Machine-learning estimates, not calculations

A Ga-on-C substitution neighboring N in an interstitial position (Ga_C–Nᵢ) in 4H-SiC [P6₃mc] was studied in surrogate HSE06, where its E_bind for neutral defects (positive = bound) equals 1.21 eV. Within ML-HSE06, F on Te's site next to I on Te's site in zinc-blende CdTe [F-43m] (remark: shallow levels aren't counted) is found to have a (0/2+) CTL above the VBM of 1.14 eV. Sb hopping between interstitial positions in corundum Al₂O₃ [R-3c] (+3 charge state) was studied in ML-HSE06, where its migration barrier equals 3.16 eV. A Sb-on-Al substitution neighboring a N monovacancy (Sb_Al–V_N) in wurtzite AlN [P6₃mc] was studied in ML-estimated HSE06, where its E_bind for Sb_Al (q = 0) + V_N (q = -1) ⇌ (Sb_Al–V_N) (q = -1) (positive = bound) equals 3.36 eV. Vanadium hopping between interstitial positions in zinc blende InP [F-43m] (+5 charge state) was studied in surrogate HSE06, where its migration barrier equals 2.35 eV. Within surrogate HSE06, a Cd-on-Si substitution neighboring a Sc-on-Si substitution (Cd_Si–Sc_Si) in low quartz (SiO₂) (remark: shallow levels aren't counted) is found to have a (−/0) CTL above the VBM of 1.85 eV. A Sb-on-B substitution neighboring O in an interstitial position (Sb_B–Oᵢ) in zinc blende BN was studied in estimated HSE06, where its E_bind for Sb_B (q = +1) + Oᵢ (q = -2) ⇌ (Sb_B–Oᵢ) (q = -1) (positive = bound) equals 3.13 eV. The In–vacancy pair moving on the Hf sublattice in monoclinic HfO₂ [P2₁/c] (-5 charge state) was studied in surrogate HSE06, where its migration barrier equals 2.36 eV. A Zn-on-Ga substitution neighboring Mn in an interstitial position (Zn_Ga–Mnᵢ) in zinc blende GaAs was studied in ML-predicted HSE06, where its E_bind for neutral defects (positive = bound) equals 1.4 eV. Within ML-HSE06, a Mo-on-Zn substitution neighboring Na in an interstitial position (Mo_Zn–Naᵢ) in zinc blende ZnSe [F-43m] (remark: shallow levels aren't counted) is found to have a (+/2+) CTL above the VBM of 0.89 eV. Within ML-HSE06, N in an interstitial position neighboring O in an interstitial position (Nᵢ–Oᵢ) in diamond-cubic Ge [Fd-3m] is found to have an E_bind for Nᵢ (q = 0) + Oᵢ (q = 0) ⇌ (Nᵢ–Oᵢ) (q = 0) (positive = bound) of 1.01 eV. Within ML-HSE06, Te migration by the vacancy mechanism in ZrO2 [P21/c] (monoclinic, on O's site, paired with a vacancy of O, charge +2) is found to have a migration barrier of 2.8 eV.